Output of a DFT surrogate for materials that may not exist:

Formula	Functional	Remark	n-type barrier height [eV]
ML ZrS3/NbN(100)	ML-r2SCAN+rVV10 with HSE06 band edges	this method failed a lab check	0.16